Estimates from a network trained on simulations for known or invented materials (not calculations)

Q: What does ML-r2SCAN+rVV10 give for Se2ZnNSb [Cmc2_1, No. 36] (at 300 K)?
A: The frequency ω at which the normalized cumulative κ_L reaches 50% is 37.4 cm⁻¹.

Q: What does ML-DFT (r2SCAN) give for Sr2BiRuO6 [P2_1/c, No. 14] (at 300 K)?
A: The frequency ω at which the normalized cumulative κ_L reaches 50% is 65.0 cm⁻¹.

Q: What does ML-r2SCAN+rVV10 give for SrAg2Te2 [P-3m1, No. 164] (at 300 K)?
A: The frequency ω at which the normalized cumulative κ_L reaches 50% is 24.6 cm⁻¹.

Task: estimate the ML-r2SCAN+rVV10 result for SrGa2P2 [P2/m] (at 300 K).
Answer: frequency ω at which the normalized cumulative κ_L reaches 50% 54.9 cm⁻¹

Task: estimate the ML-DFT (r2SCAN) result for AgCrTiSe4 [I212121] (at 300 K).
Answer: frequency ω at which the normalized cumulative κ_L reaches 50% 27.3 cm⁻¹

Task: estimate the ML-r2SCAN+U result for PuSeO3 [Pnma, No. 62] (at 300 K).
Answer: frequency ω at which the normalized cumulative κ_L reaches 50% 45.8 cm⁻¹

Task: estimate the ML-DFT (r2SCAN) result for tribarium diarsenate [R-3m, No. 166] (at 300 K).
Answer: frequency ω at which the normalized cumulative κ_L reaches 50% 52.4 cm⁻¹

Q: What does ML-r2SCAN+U give for Ca2Ru2O5 [Pbam, No. 55] (at 300 K)?
A: The frequency ω at which the normalized cumulative κ_L reaches 50% is 75.4 cm⁻¹.

Task: estimate the ML-r2SCAN+U result for ZnGe6O11 [C2/m, No. 12] (at 300 K).
Answer: frequency ω at which the normalized cumulative κ_L reaches 50% 63.4 cm⁻¹

Task: estimate the ML-DFT (r2SCAN) result for Cu2SiS3 [Cc, No. 9] (at 300 K).
Answer: frequency ω at which the normalized cumulative κ_L reaches 50% 36.5 cm⁻¹

Q: What does ML-r2SCAN+rVV10 give for K2La2TeSe5S2 [Pca21] (at 300 K)?
A: The frequency ω at which the normalized cumulative κ_L reaches 50% is 33.1 cm⁻¹.

Task: estimate the ML-r2SCAN+rVV10 result for Tl(H2S)(SH) [P-1, No. 2] (at 300 K).
Answer: frequency ω at which the normalized cumulative κ_L reaches 50% 27.2 cm⁻¹

Q: What does ML-DFT (r2SCAN) give for CuGaTeSe [Pmm2, No. 25] (at 300 K)?
A: The frequency ω at which the normalized cumulative κ_L reaches 50% is 36.5 cm⁻¹.

Q: What does ML-DFT (r2SCAN) give for radium carbonate [Pnma, No. 62] (at 300 K)?
A: The frequency ω at which the normalized cumulative κ_L reaches 50% is 40.9 cm⁻¹.

Q: What does ML-r2SCAN+rVV10 give for SbInTe [Pnma, No. 62] (at 300 K)?
A: The frequency ω at which the normalized cumulative κ_L reaches 50% is 31.2 cm⁻¹.

Task: estimate the ML-DFT (r2SCAN) result for Mn2Be2Al3Sb3Te2 [P4_2/mmc, No. 131] (at 300 K).
Answer: frequency ω at which the normalized cumulative κ_L reaches 50% 49.3 cm⁻¹

Q: What does ML-r2SCAN+rVV10 give for BaSc2Te4 [Cmcm] (at 300 K)?
A: The frequency ω at which the normalized cumulative κ_L reaches 50% is 40.0 cm⁻¹.

Q: What does ML-DFT (r2SCAN) give for SrRuO4 [I4_1/a, No. 88] (at 300 K)?
A: The frequency ω at which the normalized cumulative κ_L reaches 50% is 54.1 cm⁻¹.

Task: estimate the ML-r2SCAN+rVV10 result for Ge8H4CuN4NiS4 [P4_2/mmc, No. 131] (at 300 K).
Answer: frequency ω at which the normalized cumulative κ_L reaches 50% 58.0 cm⁻¹

Q: What does ML-DFT (r2SCAN) give for ScPdBi [F-43m, No. 216] (at 300 K)?
A: The frequency ω at which the normalized cumulative κ_L reaches 50% is 44.8 cm⁻¹.

Task: estimate the ML-DFT (r2SCAN) result for silver diphosphide [P2_1/c, No. 14] (at 300 K).
Answer: frequency ω at which the normalized cumulative κ_L reaches 50% 34.6 cm⁻¹

Q: What does ML-DFT (r2SCAN) give for Cs2PtTeO6 [P-31c, No. 163] (at 300 K)?
A: The frequency ω at which the normalized cumulative κ_L reaches 50% is 112 cm⁻¹.

Q: What does ML-r2SCAN+rVV10 give for MgAl4Ge6Se16 [Pc, No. 7] (at 300 K)?
A: The frequency ω at which the normalized cumulative κ_L reaches 50% is 26.6 cm⁻¹.

Task: estimate the ML-r2SCAN+U result for MgCoO2 [P4/mmm, No. 123] (at 300 K).
Answer: frequency ω at which the normalized cumulative κ_L reaches 50% 88.5 cm⁻¹